Predictions of a model fitted to DFT for possibly hypothetical materials.

Within ML-r2SCAN+rVV10 with HSE06 band edges, LaSeF (10-10) [P63/mmc]/Ba2SnO4 (001) [I4/mmm] is found to have a valence band offset (film relative to the substrate) of 0.75 eV.
NbFeCu (P-62m) was studied in ML-DFT (r2SCAN), where its ω_p equals 2.41 eV.
Within ML-GW (G0W0@r2SCAN), orthorhombic Mg2(PO4)Cl (Pna21, #33) is found to have a predicted band gap E_g of 8.77 eV.
Within ML-DFT (r2SCAN), trigonal RbSi2O3 (P-3m1, #164) is found to have a CBM effective mass of 0.79 m₀.